Estimates from a network trained on simulations for real and hypothetical materials (not simulated directly).

We ran ML-r2SCAN+rVV10 on CoAl (110) on a Si2N2O (110) substrate (remark: this method failed a lab check) and found that its interface separation energy is 1.95 J m-2.
When Ga(010) on Ta2C(01−11) (anti-CdI2 structure) is calculated with ML-r2SCAN+rVV10 (remark: this method failed a lab check), the interface separation energy is 2.70 J m-2.
When Os (0001) on a MoC (10−10) substrate is calculated with ML-r2SCAN+rVV10 (remark: this method failed a lab check), the interface separation energy is 5.48 J m-2.
We ran ML-r2SCAN+rVV10 on Rh (001) on a ZnO (11−20) substrate (remark: this method failed a lab check) and found that its interface separation energy is 1.94 J m-2.
When Ir (111) on a KBr (001) substrate is calculated with ML-r2SCAN+rVV10 (remark: this method failed a lab check), the interface separation energy is 0.50 J m-2.
We ran ML-r2SCAN+rVV10 on Bi (0001) on a N-terminated Ta2N (−12−11) substrate (remark: this method failed a lab check) and found that its interface separation energy is 1.25 J m-2.
We ran ML-r2SCAN+rVV10 on Nb(110) on WSi-ended W5Si3(110) (W5Si3 structure) (remark: this method failed a lab check) and found that its interface separation energy is 4.74 J m-2.
When Ni (001) on a MoB2 (10−14) substrate is calculated with ML-r2SCAN+rVV10 (remark: this method failed a lab check), the interface separation energy is 4.30 J m-2.